Estimates from a network trained on simulations for materials that may not exist (not simulated directly).

We ran ML-DFT (r2SCAN) on triclinic VSb3Mo6O28 [P-1] and found that its high-frequency dielectric constant ε_∞ (r2SCAN) is 4.72.

We ran ML-DFT (r2SCAN) on tetragonal MgTaPd2 [P4/mmm] and found that its ρ(300 K) is 10.8 micro-ohm cm.

When interstitial Co in Ga4Sb3As [I-42m] is calculated with an ML model of the study of a defect (r²SCAN+rVV10, against HSE06's band edges) (remark: further charges may be stable), the defect formation energy at mid-gap under the most favorable growth conditions is 2.20 eV.

When the Na2Ti(OH)6 bilayer is calculated with ML-r²SCAN+rVV10 (remark: this method failed a lab check), the interfacial work of separation is 0.490 J/m2.

When P63/mmc WSe2(0001) on R-3m RbPrSe2(0001) is calculated with ML-r²SCAN+rVV10 with HSE06 band edges (remark: 4f levels left out), the E_v(film) - E_v(substrate) is -0.97 eV.

When cubic Ni2GaRu4 [Fd-3m] is calculated with ML-DFT (r2SCAN), the predicted bandgap is 0.00 eV.

When amorphous 75.8MgO-13Al2O3-11.2Ga2O3 (mol%) is calculated with ML-DFT (r2SCAN) (remark: a learned potential made the glass), the formation energy E_f is -2.74 eV/atom.

When monolayer Sb2Te3/Sb(0001) is calculated with ML-r²SCAN+rVV10, the unrelaxed work of separation W_sep is 0.32 J/m2.